Machine-learning estimates for materials that may not exist

Zr4SiCN4 (P63mc), (10-10) slab by ML-RPBE → DFT-RPBE adsorption energy E_ads of N -0.83 eV
cubic ZnS(100) on hexagonal CdS(10-10) by ML-r²SCAN+rVV10 with HSE06 band edges → valence-band offset (ZnS minus CdS) 0.13 eV
SnS2 monolayer supported on VN(100) by ML-r²SCAN+rVV10 → work of adhesion W_adh for rigid separation 0.86 J/m^2
AgWO4 (P-1) by ML-r2SCAN (remark: without LO-TO splitting) → highest-frequency Γ mode without LO–TO splitting 902 cm⁻¹